* MgMnO(AsO₄) (space group P2₁2₁2₁): ML-r²SCAN+U+rVV10 effective mass of electrons 1.6 m₀